Estimates from a network trained on simulations for known or invented materials (not simulated directly).

| crystal | space group | theory | high-frequency relative permittivity |
|---|---|---|---|
| cubic Mg<sub>3</sub>ZnS<sub>4</sub> | P-43m | ML-HSE06 | 4.06 |